Learned estimates of DFT results for materials that may not exist (not simulated directly):

Within ML-r2SCAN+rVV10, C8H12O4Se (P21) is found to have a mean electron effective mass of 4.9 m_e.

the (110) Cr2Ga2AuSi surface (Amm2) was studied in ML-r²SCAN, where its work function equals 4.52 eV.

Within ML-r²SCAN, a-Sb83N17 (at.%, ρ = 2.402 g/cm³) (remark: a learned potential made the glass) is found to have a static dielectric constant of 28.3.

amorphous La40N39Ga21 oxide was studied in ML-r²SCAN (remark: a learned potential made the glass), where its static dielectric constant equals 15.3.

the amorphous ZrO2/crystalline Sn3NbN4 interface, interfacial oxygen 7 nm⁻² was studied in ML-r²SCAN (remark: a learned potential made the glass), where its unrelaxed work of separation equals 3.25 J/m².

Within ML-HSE, CdW6O18 (Pmc21) is found to have an estimated band gap of 0.00 eV.

MgYAgSn (F-43m) was studied in ML-HSE, where its estimated band gap equals 0.00 eV.

Li2NiP2O7 (P21) was studied in ML-r2SCAN+U, where its bulk modulus equals 73 GPa.

A single scandium impurity atom in Pd (Fm-3m) was studied in ML-r²SCAN, where its heat of solution from its element equals -3.69 eV.

Na(110) on YSi(111) (CrB structure) was studied in ML-r2SCAN+rVV10 (remark: this method failed a lab check), where its work of separation equals 0.88 J/m².

RhReSe4 (Pmma) (temperature: 300) was studied in ML-r2SCAN+rVV10, where its mean lattice thermal conductivity with one isotope of each element at 300 K by the Boltzmann equation in r2SCAN equals 24.9 W/(m K).

Within ML-r2SCAN+rVV10 with HSE06 band edges, orthorhombic CsS (010) on a rhombohedral MgTiO3 (01-12) substrate, fit 3 is found to have a valence offset (film less substrate) of 2.58 eV.

Within ML-r2SCAN+rVV10, bilayer CoSe (remark: this method failed a lab check) is found to have a work of separation of 0.380 J/m².

Within ML-r²SCAN, ordered Na0.5Li0.5S3 (P21/m) is found to have a hole mass of 1.68 m_e.

Within ML-r²SCAN, a-Si0.51Ta0.49O1.19N0.7 (remark: a learned potential made the glass) is found to have a formation energy of -2.13 eV/atom.

La2(SO4)3 (R-3c) was studied in ML-r²SCAN (remark: without LO-TO splitting), where its highest zone-center phonon frequency equals 1248 cm-1.

Within ML-r2SCAN+U, Fr3Cu5Mg3F24 (Cm) is found to have a formation energy of -2.44 eV/atom.

Within ML-r2SCAN+U+rVV10, K2AgLuAl2V8Si14O46 (P1) is found to have a formation energy of -2.86 eV/atom.

Within ML-r2SCAN+rVV10 with HSE06 band edges, P-3m1 Sm2O2S(01-11) on Pnma YCuS2(100) (remark: 4f levels left out) is found to have a valence offset (film less substrate) of -0.89 eV.

Within ML-r²SCAN, ordered Ba0.75Sr2.25PuRe2N8 (Cm) is found to have a shear modulus of 37.1 GPa.

Within ML-r2SCAN+rVV10 with HSE06 band edges, monolayer BiOCl on Ru(11-20) (remark: this method failed a lab check) is found to have an electron barrier of -0.35 eV.

the (110) CuZn3S4 surface (P-4m2) was studied in ML-r²SCAN, where its adsorption energy of H by r2SCAN equals -0.52 eV.

cubic SrSe (100) on a Tm2Se2S (0001) [P-3m1] substrate, fit 2 was studied in ML-r2SCAN+rVV10 with HSE06 band edges (remark: 4f levels left out), where its valence offset (film less substrate) equals 1.04 eV.

the IrO2 (110)/ML PdS2 contact was studied in ML-r2SCAN+rVV10, where its unrelaxed work of separation equals 0.80 J/m².

Within ML-r²SCAN, ScBr2·H2O (Pnma) is found to have a hole mass of 2.36 m_e.

Within ML-r²SCAN, LaAg3Cr9 (C2/m) is found to have a plasma frequency of 1.67 eV.

Within ML-r2SCAN+rVV10, a-(TiO2)0.353(ZrO2)0.321(HfO2)0.257(La2O3)0.07 (remark: a learned potential made the glass) is found to have a density of 6.12 g/cm³.

Within ML-r2SCAN+rVV10, a-(Ta2O5)0.46(SiO2)0.54 (remark: a learned potential made the glass) is found to have a formation energy of -3.00 eV/atom.

a-Si0.9Sr0.1O1.27N0.42 was studied in ML-r2SCAN with HSE06's shift (remark: a learned potential made the glass; this method failed a lab check), where its estimated Tauc gap equals 5.55 eV.

Cl on O's site in Ba2Bi2O5 (P21/c) was studied in an ML model of the study of a defect (r2SCAN, against HSE06's band edges) (remark: further charges may be stable), where its defect's formation energy in mid-gap, under the growth that favours it equals 1.34 eV.

Within ML-HSE, O vacancy in SbCrO3 (P63/mmc) (remark: further charges may be stable) is found to have a transition level above valence band (+1/0) of 1.09 eV.

K(HNO3)2(NO3) (P1) was studied in ML-r2SCAN+U, where its mean electron effective mass equals 15.5 m_e.